{"formula": "Co₂FeAl (110)/lanthanum gallate (100) stack", "xc": "ML-r2SCAN+rVV10 with HSE06 band edges", "remark": "this method failed a lab check", "p-type Schottky barrier [eV]": 3.64}
{"formula": "GaTi₃Ce₃Sb₂", "sg": "No. 189", "xc": "ML-DFT (r2SCAN)", "bulk modulus (K) [GPa]": 69}
{"formula": "Ti₂S₅", "sg": "No. 14", "xc": "ML-DFT (r2SCAN)", "net magnetization [Bohr magnetons per atom]": 0.000}
{"formula": "GeCr3PS8", "sg": "R3m", "xc": "ML-DFT (r2SCAN)", "characteristic Debye temperature Θ [K]": 401}